# Output of a DFT surrogate for real and hypothetical materials

europium hydride chloride (EuHCl) (space group P4/nmm, No. 129); ML-r²SCAN and HSE06; static dielectric constant ε_0 9
lithium cobalt orthosilicate (Li2CoSiO4) (space group Pna2_1, No. 33); ML-r²SCAN+U, with HSE06's ε∞; static dielectric constant ε_0 6.1
BaLuCuSe2S (space group Cmcm, No. 63); ML-HSEsol; static dielectric constant ε_0 14
LiAgGa2Te4 (space group I-4, No. 82); ML-r²SCAN and r²SCAN+rVV10; static dielectric constant ε_0 10
La2FeSi5SnO12 (space group R-3, No. 148); ML-r²SCAN+U and HSE06; static dielectric constant ε_0 15
PdCrAsO6 (space group P4_2nm, No. 102); ML-r²SCAN+U and PBEsol+U; static dielectric constant ε_0 20
Sr9La2Ge2Sb6P4 (space group Pbcn, No. 60); ML-HSEsol; static dielectric constant ε_0 18
SrCu3O4 (space group Cmmm, No. 65); ML-PBEsol+U; static dielectric constant ε_0 12
CaTlAsF6 (space group P312, No. 149); ML-r²SCAN+U and HSE06; static dielectric constant ε_0 12
MgFeVW3O14 (space group P21); ML-r²SCAN+U, with HSE06's ε∞; static dielectric constant ε_0 15
AgIrO2 (space group Pmna, No. 53); ML-r²SCAN and HSE06; static dielectric constant ε_0 10
SrZr(BO3)2 (space group Pmc2_1, No. 26); ML-HSE; static dielectric constant ε_0 11